Estimates for ideal, clean interfaces

Task: estimate the ML-r2SCAN+rVV10 result for P42/mnm ZnF2(100) on P213 RuSi(100).
Answer: ideal work of separation 0.79 J/m^2

Task: estimate the ML-r2SCAN+rVV10 result for an I4̄2m Cu₂CdGeTe₄(001)/Pbam PbZrO₃(001) junction.
Answer: ideal work of separation 0.78 J/m^2

Task: estimate the ML-r2SCAN+rVV10 result for P63/mmc K3As(10-11) on P4/nmm BiOCl(001).
Answer: ideal work of separation 0.5 J/m^2

Q: What does ML-r2SCAN+rVV10 give for Ce(001) on Zr-ended Zr2SnC(0001) (211 MAX structure) (remark: this method has passed no lab check, and failed one on pairs that react)?
A: The ideal work of separation is 2.62 J/m^2.

Task: estimate the ML-r2SCAN+rVV10 result for Im-3m Cr(110) on Fm-3m Cu(111).
Answer: ideal work of separation 3.59 J/m^2

Task: estimate the ML-r2SCAN+rVV10 result for a R3̄m Sr₃V₂O₈(0001)/Cmc2₁ Zn₂PN₃(100) junction.
Answer: ideal work of separation 1.01 J/m^2

Task: estimate the ML-r2SCAN+rVV10 result for an Im3̄m Nb(110)/R3̄m RbDyO₂(101̄1) junction (remark: this method failed a lab check: work of separation).
Answer: ideal work of separation 1.27 J/m^2

Task: estimate the ML-r2SCAN+rVV10 result for P6/mmm BaAg5(0001) on Pnma Ca2Si(100) (remark: this method failed a lab check: work of separation).
Answer: ideal work of separation 1.25 J/m^2

Task: estimate the ML-r2SCAN+rVV10 result for Fd-3m Si(100) on Pnma SrZrO3(010).
Answer: ideal work of separation 1.41 J/m^2

Task: estimate the ML-r2SCAN+rVV10 result for P4/mmm TiAlN2(001) [rock salt (100)] on Fm-3m Pt(110).
Answer: ideal work of separation 4.03 J/m^2

Task: estimate the ML-r2SCAN+rVV10 result for a Pnma GeS(001)/Fm3̄m BaF₂(110) junction.
Answer: ideal work of separation 0.21 J/m^2

Q: What does ML-r2SCAN+rVV10 give for Pm-3m BaZrO3(100) on F-43m LuNiSb(100)?
A: The ideal work of separation is 1.93 J/m^2.

Task: estimate the ML-r2SCAN+rVV10 result for a P4₂/n Ag₄SiO₄(111)/R3m GeTe(112̄0) junction.
Answer: ideal work of separation 0.86 J/m^2

Q: What does ML-r2SCAN+rVV10 give for a Cmcm BaPd(010)/I4̄2m V₃S(110) junction?
A: The ideal work of separation is 1.13 J/m^2.

Task: estimate the ML-r2SCAN+rVV10 result for a F4̄3m CdS(111)A/R3̄ SbI₃(011̄2) junction.
Answer: ideal work of separation 0.61 J/m^2

Q: What does ML-r2SCAN+rVV10 give for Im-3m Fe(111) on P213 ZrOS(100) (remark: this method failed a lab check: work of separation)?
A: The ideal work of separation is 2.09 J/m^2.

Q: What does ML-r2SCAN+rVV10 give for a Pm3̄m LaSn₃(100)/C2/m Pt₃Si(110) junction?
A: The ideal work of separation is 2.78 J/m^2.

Task: estimate the ML-r2SCAN+rVV10 result for an I4/mmm TiH₂(101)/P6₃/mmc Ta₂AlC(0001) junction.
Answer: ideal work of separation 4.48 J/m^2

Q: What does ML-r2SCAN+rVV10 give for Pm-3m HfRu(100) on Fm-3m Co2FeGa(100)?
A: The ideal work of separation is 4.73 J/m^2.

Task: estimate the ML-r2SCAN+rVV10 result for a film of Fe(110) on Al-terminated Ti₃AlC₂(0001) (remark: this method has passed no lab check, and failed one on pairs that react).
Answer: ideal work of separation 3.8 J/m^2

Q: What does ML-r2SCAN+rVV10 give for I-42d CuInS2(110) on P21/m TiS3(10-1)?
A: The ideal work of separation is 0.35 J/m^2.

Task: estimate the ML-r2SCAN+rVV10 result for I4/m Ti4O5(101) on P6/mmm ThNi2(10-10).
Answer: ideal work of separation 3.91 J/m^2

Q: What does ML-r2SCAN+rVV10 give for a P6/mmm BaAg₅(112̄1)/Pnma MoGe₂(101) junction?
A: The ideal work of separation is 1.93 J/m^2.

Q: What does ML-r2SCAN+rVV10 give for Pm-3n W(111) on Pm-3m TbHg(100)?
A: The ideal work of separation is 4 J/m^2.

Task: estimate the ML-r2SCAN+rVV10 result for a P3₁21 IrGe₄(101̄0)/Im3̄m W(110) junction.
Answer: ideal work of separation 3.67 J/m^2

Q: What does ML-r2SCAN+rVV10 give for a C2/c Ta₂O₅(110)/Fm3̄m LiBr(100) junction?
A: The ideal work of separation is 0.62 J/m^2.

Q: What does ML-r2SCAN+rVV10 give for a film of Li(110) on SrMoO₃(110) (remark: this method has passed no lab check, and failed one on pairs that react)?
A: The ideal work of separation is 1.61 J/m^2.

Q: What does ML-r2SCAN+rVV10 give for a film of CuPd(110) on MgF₂(110) (remark: this method failed a lab check: a work of adhesion's change between two substrates)?
A: The ideal work of separation is 0.61 J/m^2.

Task: estimate the ML-r2SCAN+rVV10 result for a P4₂/mnm MnO₂(110)/I4̄2m Cu₂ZnGeSe₄(101) junction.
Answer: ideal work of separation 1.19 J/m^2

Task: estimate the ML-r2SCAN+rVV10 result for an I4/mcm Hf₂Si(211)/I4/mmm VNi₃(101) junction.
Answer: ideal work of separation 4.88 J/m^2

Q: What does ML-r2SCAN+rVV10 give for a P4₁2₁2 Ti₅Si₄(100)/P3̄m1 Nd₂O₂S(0001) junction (remark: this method failed a lab check: work of separation)?
A: The ideal work of separation is 1.77 J/m^2.

Q: What does ML-r2SCAN+rVV10 give for a P6₃/mmc Lu(101̄1)/Fm3̄m Co(100) junction?
A: The ideal work of separation is 3.77 J/m^2.